# Predictions of a model fitted to DFT for known or invented materials (not first-principles results)

ML-r2SCAN with hybrid band edges predicts that a film of Zn0.9Zr0.1O1.1 on InP (remark: a learned potential made the glass; this method failed a lab check) has an electron barrier of 0.34 eV.